ML-DFT (r2SCAN) gives Rh solute in Cu at 550 K a grain boundary segregation free energy of -0.13 eV.

ML-r²SCAN+rVV10 predicts that Y2BiO2(001) [I4/mmm]/NaI(100) [Fm-3m] (remark: this method failed a lab check) has an ideal work of separation of 0.57 J m-2.

ML-DFT (r2SCAN) gives La3Pb on amorphous Al2O3 (remark: a learned potential made the glass) an unrelaxed W_sep of 2.73 J m-2.

ML-DFT (r2SCAN) predicts that the (001) surface of PbW3O7 (P21/m) has a surface energy per unit area of 0.69 J m-2.

ML-DFT (r2SCAN) predicts that orthorhombic ZrTi2MnGaCo11 (Imm2) has an E_form of -0.21 eV atom⁻¹.

ML-DFT (r2SCAN) gives PtAl2 (Fm-3m) a bulk resistivity at room temperature of 6.7 μΩ·cm.

ML-r²SCAN with HSE06's shift gives glassy Ga28Si36Se36 (remark: a learned potential made the glass; this method failed a lab check) an estimated optical band gap E_g from the Tauc plot of 1.37 eV.

ML-DFT (r2SCAN) predicts that the (0001) surface plane of hexagonal Ac2(FPO3)3 (P6_3/m) (from the bulk band edges) has an ionization potential (IP) of 7.02 eV.